Approximate values from a learned model (not simulated directly):

cubic ordered MgSe0.75S0.25 (P-43m), S self-interstitial by ML-r2SCAN+rVV10 with HSE06 band edges (remark: further charges may be stable) → transition level above valence band (+1/0) 0.5 eV
non-crystalline 65.1In2O3·23.6Ga2O3·11.3ZnO by ML-r2SCAN+rVV10 (remark: a learned potential made the glass) → Young's modulus 109 GPa
V5Si3 on top of c-BN(001) by ML-r2SCAN with HSE06 band edges (remark: this method failed a lab check) → electron barrier 3.1 eV
CaAs2Pd2Ru2Pt4 (P63/mmc) by ML-r2SCAN meta-GGA → shear modulus 57 GPa
hexagonal CCo2 (P63/mmc), cobalt–carbon anti-site defect pair, charge: 0 by ML-r2SCAN meta-GGA → energy to exchange two nearby atoms 3.5 eV
orthorhombic LaTiSi (Fmmm) by ML-r2SCAN meta-GGA → formation energy -0.6 eV/atom
Pm-3m SmRh(110) on P213 ZrOS(110) by ML-r2SCAN+rVV10 with HSE06 band edges (remark: this method failed a lab check; 4f levels left out) → electron barrier 0.7 eV
film of Ni3P(100) [I-4] on FeSe2(101) [Pnnm] by ML-r2SCAN+rVV10 with HSE06 band edges (remark: this method failed a lab check) → electron barrier 1.1 eV
TaNb14Ir (Cmmm), Nb and Ir on each other's sites, charge: 0 by ML-r2SCAN meta-GGA → energy to exchange two nearby atoms 0.1 eV
cubic TiTaRe2(100) surface (Fm-3m) by ML-RPBE → adsorption energy of OH by RPBE -1.6 eV
NiGa on top of ZnSe(001) by ML-r2SCAN meta-GGA → interface energy 1.0 J/m²
Sr-terminated SrZrO3(101) (orthorhombic perovskite type) covered by Sb(0001) by ML-r2SCAN+rVV10 with HSE06 band edges → electron barrier 3.1 eV